Surrogate-model predictions for real and hypothetical materials (not first-principles results).

Fe2Si3Al (space group Cmmm), (111) surface; ML-r²SCAN; surface formation energy 1.6 J/m2
a-Os43Co23B21Si13; ML-r²SCAN (remark: a learned potential made the glass; the modulus is about 15% above a fully relaxed glass's); modulus of elasticity in tension 205 GPa
film of a-In2O3 on Si3Ge; ML-r²SCAN with hybrid band edges (remark: a learned potential made the glass; this method failed a lab check); band offset CBM(In2O3) − CBM(Si3Ge) -1.4 eV
GdNiCr intermetallic (space group Pnma), (101) surface; ML-RPBE; E_ads(H) from RPBE -0.7 eV